{"formula": "bilayer of VCl3", "xc": "ML-r2SCAN+rVV10", "remark": "this method failed a lab check", "work of separation [J/m^2]": 0.20}
{"formula": "bilayer TiMgS4", "xc": "ML-r2SCAN+rVV10", "remark": "this method failed a lab check", "work of separation [J/m^2]": 0.33}
{"formula": "bilayer of Pd5AlBr2", "xc": "ML-r2SCAN+rVV10", "remark": "this method failed a lab check", "work of separation [J/m^2]": 0.38}
{"formula": "bilayer FeSeS3", "xc": "ML-r2SCAN+rVV10", "remark": "this method failed a lab check", "work of separation [J/m^2]": 0.31}
{"formula": "bilayer LuNbS4", "xc": "ML-r2SCAN+rVV10", "remark": "this method failed a lab check", "work of separation [J/m^2]": 0.28}
{"formula": "bilayer of MnC4H2O4(H2O)2", "xc": "ML-r2SCAN+rVV10", "remark": "this method failed a lab check", "work of separation [J/m^2]": 0.48}
{"formula": "bilayer of WFeCl5", "xc": "ML-r2SCAN+rVV10", "remark": "this method failed a lab check", "work of separation [J/m^2]": 0.21}
{"formula": "bilayer of ZrSiS", "xc": "ML-r2SCAN+rVV10", "remark": "this method failed a lab check", "work of separation [J/m^2]": 0.44}
{"formula": "bilayer of CrAsS3", "xc": "ML-r2SCAN+rVV10", "remark": "this method failed a lab check", "work of separation [J/m^2]": 0.29}
{"formula": "bilayer of Re3Se4Br", "xc": "ML-r2SCAN+rVV10", "remark": "this method failed a lab check", "work of separation [J/m^2]": 0.33}
{"formula": "bilayer of MoSe", "xc": "ML-r2SCAN+rVV10", "remark": "this method failed a lab check", "work of separation [J/m^2]": 0.37}
{"formula": "bilayer of P2NiSe6", "xc": "ML-r2SCAN+rVV10", "remark": "this method failed a lab check", "work of separation [J/m^2]": 0.27}
{"formula": "bilayer CoI", "xc": "ML-r2SCAN+rVV10", "remark": "this method failed a lab check", "work of separation [J/m^2]": 0.26}
{"formula": "bilayer of NiSe3", "xc": "ML-r2SCAN+rVV10", "remark": "this method failed a lab check", "work of separation [J/m^2]": 0.45}
{"formula": "bilayer of KClO2", "xc": "ML-r2SCAN+rVV10", "remark": "this method failed a lab check", "work of separation [J/m^2]": 0.26}
{"formula": "bilayer AgPu2S2O6F6", "xc": "ML-r2SCAN+rVV10", "remark": "this method failed a lab check", "work of separation [J/m^2]": 0.36}
{"formula": "bilayer of CuC2Te2O6F6", "xc": "ML-r2SCAN+rVV10", "remark": "this method failed a lab check", "work of separation [J/m^2]": 0.28}
{"formula": "bilayer ScAsS4", "xc": "ML-r2SCAN+rVV10", "remark": "this method failed a lab check", "work of separation [J/m^2]": 0.24}
{"formula": "bilayer TeO2", "xc": "ML-r2SCAN+rVV10", "remark": "this method failed a lab check", "work of separation [J/m^2]": 0.45}
{"formula": "bilayer FeCoBr4", "xc": "ML-r2SCAN+rVV10", "remark": "this method failed a lab check", "work of separation [J/m^2]": 0.21}
{"formula": "bilayer of HfNbS4", "xc": "ML-r2SCAN+rVV10", "remark": "this method failed a lab check", "work of separation [J/m^2]": 0.33}
{"formula": "bilayer of TaNiI5", "xc": "ML-r2SCAN+rVV10", "remark": "this method failed a lab check", "work of separation [J/m^2]": 0.23}
{"formula": "bilayer of Mg2Al2Te5", "xc": "ML-r2SCAN+rVV10", "remark": "this method failed a lab check", "work of separation [J/m^2]": 0.23}
{"formula": "bilayer of ThSe3", "xc": "ML-r2SCAN+rVV10", "remark": "this method failed a lab check", "work of separation [J/m^2]": 0.28}
{"formula": "bilayer of Pd5AlI2", "xc": "ML-r2SCAN+rVV10", "remark": "this method failed a lab check", "work of separation [J/m^2]": 0.39}
{"formula": "bilayer Li2Pd(OH)6", "xc": "ML-r2SCAN+rVV10", "remark": "this method failed a lab check", "work of separation [J/m^2]": 0.68}
{"formula": "bilayer of ZrSeS", "xc": "ML-r2SCAN+rVV10", "remark": "this method failed a lab check", "work of separation [J/m^2]": 0.28}
{"formula": "bilayer MgTe5", "xc": "ML-r2SCAN+rVV10", "remark": "this method failed a lab check", "work of separation [J/m^2]": 0.34}
{"formula": "bilayer of GeP2S6", "xc": "ML-r2SCAN+rVV10", "remark": "this method failed a lab check", "work of separation [J/m^2]": 0.26}
{"formula": "bilayer MoAg2S4", "xc": "ML-r2SCAN+rVV10", "remark": "this method failed a lab check", "work of separation [J/m^2]": 0.25}
{"formula": "bilayer ZrTiTe4", "xc": "ML-r2SCAN+rVV10", "remark": "this method failed a lab check", "work of separation [J/m^2]": 0.34}
{"formula": "bilayer of AgAlAs2Se6", "xc": "ML-r2SCAN+rVV10", "remark": "this method failed a lab check", "work of separation [J/m^2]": 0.27}